Machine-learning estimates, not calculations

Cu3Au(111) on B-ended YB2(0001) (aluminium diboride structure)
functional: ML-predicted r2SCAN+rVV10
remark: this method has passed no lab check, and failed one on pairs that react
work of separation: 3.9 J/m²